ML estimates for known or invented materials

With ML-r2SCAN+rVV10, we obtain for Ima2 Ca2Al2O5(010) on Fm-3m Rb2TeCl6(110) (remark: this method failed a lab check) a work of separation of 0.71 J/m².

Calculations on the P4/nmm PrOBr(001)/P2$_1$/c SrBiO$_3$(010) interface with ML-r2SCAN+rVV10 (remark: this method failed a lab check) yield a work of separation of 0.44 J/m².

With ML-r2SCAN+rVV10, we obtain for the R3c BiFeO$_3$(11-20)/Fd-3m Si(100) interface (remark: this method failed a lab check) a work of separation of 2.50 J/m².

Calculations on the Pmmn Cu$_3$Al(001)/Fd-3m PrMg$_2$(110) interface with ML-r2SCAN+rVV10 (remark: this method failed a lab check) yield a work of separation of 2.45 J/m².

With ML-r2SCAN+rVV10, we obtain for the F-43m ZnTe(110)/P-4m2 AlInP$_2$(100) [zincblende (110)] interface (remark: this method failed a lab check) a work of separation of 1.19 J/m².

Calculations on the P6$_3$mc GaN(10-10)/P-4m2 CdZnTe$_2$(001) [zincblende (100)] interface with ML-r2SCAN+rVV10 (remark: this method failed a lab check) yield a work of separation of 0.95 J/m².

Calculations on the Fm-3m SrO(100)/P-3m1 Nd$_2$O$_3$(0001) interface with ML-r2SCAN+rVV10 (remark: this method failed a lab check) yield a work of separation of 0.83 J/m².

Calculations on the Fm-3m LaH$_2$(110)/Pnma CaZrO$_3$(001) interface with ML-r2SCAN+rVV10 (remark: this method failed a lab check) yield a work of separation of 1.26 J/m².

Calculations on the Pm-3m PbTiO$_3$(100)/Fm-3m KBr(100) interface with ML-r2SCAN+rVV10 (remark: this method failed a lab check) yield a work of separation of 0.59 J/m².

Calculations on the Pnma SrZrO$_3$(001)/Fddd SrN$_6$(011) interface with ML-r2SCAN+rVV10 (remark: this method failed a lab check) yield a work of separation of 1.09 J/m².

With ML-r2SCAN+rVV10, we obtain for the P4$_2$/mnm NiF$_2$(101)/P6$_3$/mmc Hf(0001) interface (remark: this method failed a lab check) a work of separation of 3.10 J/m².

With ML-r2SCAN+rVV10, we obtain for the Ia-3 Y$_2$O$_3$(110)/P6$_3$mc ZnO(10-10) interface (remark: this method failed a lab check) a work of separation of 1.77 J/m².

With ML-r2SCAN+rVV10, we obtain for I4/mmm TiGa3(001) on Pnma GeSe(100) (remark: this method failed a lab check) a work of separation of 1.30 J/m².

With ML-r2SCAN+rVV10, we obtain for P4/nmm LaCuOSe(102) on Pm-3m BaSnO3(110), fit 2 (remark: this method failed a lab check) a work of separation of 1.16 J/m².

Calculations on the Fm-3m SnTe(110)/P6$_3$/mmc MoTe$_2$(0001) interface with ML-r2SCAN+rVV10 (remark: this method failed a lab check) yield a work of separation of 0.34 J/m².

With ML-r2SCAN+rVV10, we obtain for P-3m1 BaMg2Sb2(0001) on C2/m As2Te3(001), fit 2 (remark: this method failed a lab check) a work of separation of 0.49 J/m².

With ML-r2SCAN+rVV10, we obtain for the Im-3m Fe(110)/Ama2 Sr$_2$GeSe$_4$(010) interface (remark: this method failed a lab check) a work of separation of 1.40 J/m².

With ML-r2SCAN+rVV10, we obtain for the Fm-3m NiSi$_2$(110)/P4$_2$/mnm Bi$_2$MgO$_6$(100) interface (remark: this method failed a lab check) a work of separation of 4.26 J/m².

Calculations on the P6$_3$/mmc PtSb(10-10)/Fd-3m LiMg(111) interface with ML-r2SCAN+rVV10 (remark: this method failed a lab check) yield a work of separation of 1.88 J/m².

With ML-r2SCAN+rVV10, we obtain for the P4$_2$/mnm GeO$_2$(100)/P2$_1$/m MoTe$_2$(001) interface (remark: this method failed a lab check) a work of separation of 0.33 J/m².

Calculations on the P-3m1 MgBr$_2$(0001)/Pnma MoGe$_2$(001) interface with ML-r2SCAN+rVV10 (remark: this method failed a lab check) yield a work of separation of 0.28 J/m².

With ML-r2SCAN+rVV10, we obtain for Pm-3m ThRh3(100) on Fm-3m Cu(100), fit 4 (remark: this method failed a lab check) a work of separation of 3.85 J/m².

With ML-r2SCAN+rVV10, we obtain for the Fm-3m NbN(100)/P6$_3$/mmc Ti$_2$AlN(10-10) interface, fit 2 (remark: this method failed a lab check) a work of separation of 1.62 J/m².

With ML-r2SCAN+rVV10, we obtain for Fddd TiSi2(001) on P63mc AlN(0001)A, fit 2 (remark: this method failed a lab check) a work of separation of 3.25 J/m².